Estimated by a model fitted to DFT

Task: estimate the surrogate HSE06 result for Ti occupying one Hf site adjacent to substitutional W on the Hf site in monoclinic HfO2 [P21/c] (remark: shallow levels aren't counted).
Answer: +1/0 level, VBM-referenced 3.45 eV